| Compound | Space group | Method | R2SCAN gap with the coupling [eV] |
|---|---|---|---|
| calcium orthosilicate | Cmce, #64 | ML-r2SCAN + spin-orbit coupling | 5.17 |
| MgNpCl6 | R-3 | ML-r2SCAN + spin-orbit coupling | 1.74 |
| SnCeBa2S6 | P2_1/c, #14 | ML-r2SCAN + spin-orbit coupling | 1.00 |
| NiGeF5 | Immm, #71 | ML-r2SCAN + spin-orbit coupling | 1.59 |
| antimony arsenide | F-43m, #216 | ML-r2SCAN + spin-orbit coupling | 0.12 |
| Rb2SiAs4O13 | P-1, #2 | ML-r2SCAN + spin-orbit coupling | 3.86 |
| Ba2O2H2BrCl | P3m1, #156 | ML-r2SCAN + spin-orbit coupling | 4.93 |
| InKFr2Br6 | Fm-3m, #225 | ML-r2SCAN + spin-orbit coupling | 3.00 |
| SnBaAs2Se8 | P-3, #147 | ML-r2SCAN + spin-orbit coupling | 0.15 |
| Bi2LaO4Cl | P4/mmm, #123 | ML-r2SCAN + spin-orbit coupling | 1.49 |
| ScKFr2F6 | Fm-3m, #225 | ML-r2SCAN + spin-orbit coupling | 7.44 |
| Mg9SrTe4O22 | P1, #1 | ML-r2SCAN + spin-orbit coupling | 3.41 |
| Cd7H4N2O2 | P2_12_12_1, #19 | ML-r2SCAN + spin-orbit coupling | 0.51 |
| lanthanum sesquioxide | I4/m, #87 | ML-r2SCAN + spin-orbit coupling | 4.08 |
| BiCs3Se3 | R-3, #148 | ML-r2SCAN + spin-orbit coupling | 1.97 |
| ThTeS | Pnma, #62 | ML-r2SCAN + spin-orbit coupling | 0.27 |
| NbBaF7 | P2_1/m, #11 | ML-r2SCAN + spin-orbit coupling | 5.36 |
| IrRb4Br5 | I4, #79 | ML-r2SCAN + spin-orbit coupling | 1.81 |
| TiLi2Cl6 | R-3, #148 | ML-r2SCAN + spin-orbit coupling | 2.46 |
| Na6F10AuCl | P4_1, #76 | ML-r2SCAN + spin-orbit coupling | 2.43 |
| BiBa3O3Cl3 | Pnma, #62 | ML-r2SCAN + spin-orbit coupling | 4.19 |
| ScLi(CO3)2 | C2/c | ML-r2SCAN + spin-orbit coupling | 4.34 |
| NpCuF5 | Immm, #71 | ML-r2SCAN + spin-orbit coupling | 0.61 |
| Mg2SeCl2 | P-31m | ML-r2SCAN + spin-orbit coupling | 4.07 |